# Predictions of a model fitted to DFT for known or invented materials (not first-principles results)

Calculations on MgPtIrAl (F-43m) with ML-r²SCAN yield a bulk over shear modulus of 3.1.

With ML-r2SCAN+U, we obtain for V2Co3O8 (P-1) a predicted gap slope with log volume of 2.4 eV.

Calculations on Cd₆ZnBe₂Ba₃Te₁₂ (I4̄2d, no. 122) with ML-DD-r2SCANH with spin-orbit coupling yield an excess of the least direct gap over the band gap by DD-r2SCANH of 0.00 eV.

Calculations on GaTlGeTe₃Se (P2₁2₁2₁, no. 19) with ML-r2SCAN+rVV10 yield a gap slope with pressure of -155 meV/GPa.